Learned estimates of DFT results (not calculations).

When a-Co0.74Nb0.26 is calculated with ML-r²SCAN (remark: a learned potential made the glass), the density is 8.9 g/cm³. When amorphous N53Ni47 oxynitride with 12% N is calculated with ML-r²SCAN+rVV10 (remark: a learned potential made the glass), the density is 4.1 g/cm³. We ran ML-r²SCAN+rVV10 on amorphous SiMgLaON (28.3 at.% Si, 9.4 at.% Mg, 1.6 at.% La, 45.5 at.% O and 15.2 at.% N) (remark: a learned potential made the glass) and found that its density is 2.9 g/cm³. We ran ML-r²SCAN+rVV10 on melt-quenched amorphous Ga0.54Y0.24Al0.18In0.04Ox (remark: a learned potential made the glass) and found that its density is 4.9 g/cm³. When amorphous Al58P24Y18 oxide is calculated with ML-r²SCAN+rVV10 (remark: a learned potential made the glass), the density is 3.3 g/cm³. When amorphous As41Ge8Se51 is calculated with ML-r²SCAN+rVV10 (remark: a learned potential made the glass), the density is 4.4 g/cm³. When melt-quenched amorphous Ta0.4Bi0.33La0.18Si0.09O1.94 is calculated with ML-r²SCAN+rVV10 (remark: a learned potential made the glass), the density is 7.5 g/cm³. We ran ML-r²SCAN+rVV10 on amorphous Si76Ge15Ti9 oxide (remark: a learned potential made the glass) and found that its density is 2.5 g/cm³. When melt-quenched amorphous Ni0.49P0.3B0.21 is calculated with ML-r²SCAN (remark: a learned potential made the glass), the density is 5.9 g/cm³. When melt-quenched amorphous hafnium magnesium oxynitride (Hf0.88Mg0.12O0.465N0.944) is calculated with ML-r²SCAN+rVV10 (remark: a learned potential made the glass), the density is 9.6 g/cm³. We ran ML-r²SCAN+rVV10 on melt-quenched amorphous Se0.33Sb0.24Te0.23Ge0.2 (remark: a learned potential made the glass) and found that its density is 5.3 g/cm³. When melt-quenched amorphous InGaZnOx (In:Ga:Zn = 69:26:5) is calculated with ML-r²SCAN+rVV10 (remark: a learned potential made the glass), the density is 6.5 g/cm³.